Machine-learning estimates, not calculations

| Formula | Functional | Remark | Work of separation [J/m²] |
|---|---|---|---|
| orthorhombic Cu3Sn(001)/face-centered cubic Ni(110) stack | estimated r²SCAN+rVV10 | - | 3.2 |
| body-centered cubic Na(100)/hexagonal Mg(10-10) stack | estimated r²SCAN+rVV10 | - | 0.7 |
| rutile-type RuO2(101)/orthorhombic Ag2GeO3(010) stack | estimated r²SCAN+rVV10 | this method failed a lab check: work of separation | 1.7 |
| tetragonal Ta2B(211)/hexagonal close-packed Os(0001) stack | estimated r²SCAN+rVV10 | - | 5.9 |
| P-3m1 AgScSe2(10-10) on Fm-3m CaF2(111) | estimated r²SCAN+rVV10 | - | 0.7 |
| tetragonal FePt(101)/tetragonal La2Pd2O5(110) stack | estimated r²SCAN+rVV10 | this method failed a lab check: work of separation | 1.8 |
| face-centered cubic Pt(111)/tetragonal TiSb2(112) stack | estimated r²SCAN+rVV10 | - | 3.2 |
| tetragonal V8N(100)/hexagonal WSe2(0001) stack | estimated r²SCAN+rVV10 | this method failed a lab check: work of separation | 1.5 |
| rhombohedral KLaTe2(01-12)/tetragonal Sr4P2O(101) stack | estimated r²SCAN+rVV10 | - | 0.6 |
| Pm-3m FeRh(111) on P63/mcm Y5Si3(0001) | estimated r²SCAN+rVV10 | - | 3.1 |
| tetragonal NbP(101)/cubic KCl(110) stack | estimated r²SCAN+rVV10 | this method failed a lab check: work of separation | 0.5 |
| tetragonal MoSi2(110)/face-centered cubic Pt(110) stack | estimated r²SCAN+rVV10 | - | 4.9 |
| antifluorite Rh2P(110)/tetragonal NbTe4(110) stack | estimated r²SCAN+rVV10 | - | 1.4 |
| D0a Cu3Al(021)/orthorhombic TaNi3(001) stack | estimated r²SCAN+rVV10 | - | 4.4 |
| cubic Li2S(110)/tetragonal BaTiO3(210) stack | estimated r²SCAN+rVV10 | - | 0.9 |
| I4/mcm W2B(101) on Cmce BaSiN2(010) | estimated r²SCAN+rVV10 | this method failed a lab check: work of separation | 0.8 |
| cubic ScPt3(111)/trigonal PtSe2(0001) stack | estimated r²SCAN+rVV10 | - | 1.6 |
| Cd(0001) on Pd-ended PdCoO2(0001) (delafossite structure) | estimated r²SCAN+rVV10 | this method has passed no lab check, and failed one on pairs that react | 3.1 |
| I41md NbAs(103) on Pm-3m TiTc(111) | estimated r²SCAN+rVV10 | - | 3.5 |
| body-centered cubic Mo(100)/zircon-type ZrSiO4(100) stack | estimated r²SCAN+rVV10 | this method failed a lab check: work of separation | 1.6 |
| Sr(001) on Ti2N(101) (anti-rutile structure) | estimated r²SCAN+rVV10 | this method has passed no lab check, and failed one on pairs that react | 1.4 |
| α-Ti3SiC2(10-12)/hexagonal ScB2(10-11) stack | estimated r²SCAN+rVV10 | - | 3.7 |
| R-3 ZnGeO3(0001) on P-3m1 Ge2Sb2Te5(0001) | estimated r²SCAN+rVV10 | - | 0.4 |
| cubic HfRu(110)/A15 W(100) stack | estimated r²SCAN+rVV10 | - | 5 |